Learned estimates of DFT results for materials that may not exist.

crystal & space group & theory & ε_s \\
\hline
LiScSiO4 & Pnma & ML-DFT (r2SCAN) & 11.3 \\
LaLiS2 & P2_1/c & ML-r2SCAN and HSE06 & 16.9 \\
Cu2CdSiSe4 & I-42m & ML-r2SCAN+rVV10 & 11.0 \\
BeSc2TiO6 & Pnma & ML-DFT (r2SCAN) & 21.1 \\